ML estimates

When the MoNi$_3$/4H-SiC (0001) metal-semiconductor junction is calculated with ML-r2SCAN, the interfacial energy is 1.39 J/m2.

We ran ML-r2SCAN on the Fe$_3$Ga/gallium nitride (000$\bar{1}$) metal-semiconductor junction and found that its interfacial energy is 2.57 J/m2.

We ran ML-r2SCAN on the MoNi$_4$/silicon (100) metal-semiconductor junction, with segregated La and found that its interfacial energy is -0.69 J/m2.

We ran ML-r2SCAN on ScGa2 on ZnS(001) and found that its interfacial energy is -0.16 J/m2.

When the platinum digermanide/In$_2$AsP (001) metal-semiconductor junction is calculated with ML-r2SCAN, the interfacial energy is 0.64 J/m2.

When Re2P on AlAs(001) is calculated with ML-r2SCAN, the interfacial energy is 1.58 J/m2.

When the Rh$_2$Si/Ga$_2$AsSb (001) metal-semiconductor junction is calculated with ML-r2SCAN, the interfacial energy is 0.80 J/m2.

We ran ML-r2SCAN on the ZrVSi/aluminum nitride (10$\bar{1}$0) metal-semiconductor junction and found that its interfacial energy is 2.03 J/m2.